Surrogate-model predictions

Compound; Method; Work of separation [J/m²]
TiSi₂(021) (Cmcm) on top of LuRh₂(110); surrogate r²SCAN+rVV10; 4.3
R-3m RbTmO2(0001) on Pnma LaYO3(100); surrogate r²SCAN+rVV10; 0.26
TiGe₂(111) on top of LaTe(100); surrogate r²SCAN+rVV10; 1.31
Pt₂Si(100) on top of SrTl(111); surrogate r²SCAN+rVV10; 2.26